- TaPdTe3 (2L): ML-r2SCAN+rVV10 (remark: this method failed a lab check) work of separation W_sep 0.366 J/m²
- NbCoTe2 (2L): ML-r2SCAN+rVV10 (remark: this method failed a lab check) work of separation W_sep 0.372 J/m²
- bilayer SnCr2Se4: ML-r2SCAN+rVV10 (remark: this method failed a lab check) work of separation W_sep 0.391 J/m²
- InSeI (2L): ML-r2SCAN+rVV10 (remark: this method failed a lab check) work of separation W_sep 0.205 J/m²
- InSe (2L): ML-r2SCAN+rVV10 (remark: this method failed a lab check) work of separation W_sep 0.240 J/m²
- bilayer MgCu3Cl2(OH)6: ML-r2SCAN+rVV10 (remark: this method failed a lab check) work of separation W_sep 0.740 J/m²
- KRe2S4F7 (2L): ML-r2SCAN+rVV10 (remark: this method failed a lab check) work of separation W_sep 0.254 J/m²
- bilayer Zr2AsTe2: ML-r2SCAN+rVV10 (remark: this method failed a lab check) work of separation W_sep 0.359 J/m²
- bilayer Cd(OH)2: ML-r2SCAN+rVV10 (remark: this method failed a lab check) work of separation W_sep 0.549 J/m²
- CaMgP2Se6 (2L): ML-r2SCAN+rVV10 (remark: this method failed a lab check) work of separation W_sep 0.222 J/m²
- SiSb2Te4 (2L): ML-r2SCAN+rVV10 (remark: this method failed a lab check) work of separation W_sep 0.329 J/m²
- Ni2BiTe2 (2L): ML-r2SCAN+rVV10 (remark: this method failed a lab check) work of separation W_sep 0.443 J/m²
- TaGe2Cl2 (2L): ML-r2SCAN+rVV10 (remark: this method failed a lab check) work of separation W_sep 0.268 J/m²
- Mg3In2S6 (2L): ML-r2SCAN+rVV10 (remark: this method failed a lab check) work of separation W_sep 0.342 J/m²
- Hf3Te2 (2L): ML-r2SCAN+rVV10 (remark: this method failed a lab check) work of separation W_sep 0.459 J/m²
- Ta2PTe2 (2L): ML-r2SCAN+rVV10 (remark: this method failed a lab check) work of separation W_sep 0.379 J/m²
- PtMoS4 (2L): ML-r2SCAN+rVV10 (remark: this method failed a lab check) work of separation W_sep 0.335 J/m²
- Na2Pt(OH)6 (2L): ML-r2SCAN+rVV10 (remark: this method failed a lab check) work of separation W_sep 0.620 J/m²
- Cr2Se2S (2L): ML-r2SCAN+rVV10 (remark: this method failed a lab check) work of separation W_sep 0.346 J/m²
- bilayer ScHCl: ML-r2SCAN+rVV10 (remark: this method failed a lab check) work of separation W_sep 0.232 J/m²
- Nb2Te3 (2L): ML-r2SCAN+rVV10 (remark: this method failed a lab check) work of separation W_sep 0.369 J/m²
- TiOCl (2L): ML-r2SCAN+rVV10 (remark: this method failed a lab check) work of separation W_sep 0.223 J/m²
- bilayer CuBiP2Se6 (space group 148): ML-r2SCAN+rVV10 (remark: this method failed a lab check) work of separation W_sep 0.271 J/m²
- Zr2PTe2 (2L): ML-r2SCAN+rVV10 (remark: this method failed a lab check) work of separation W_sep 0.361 J/m²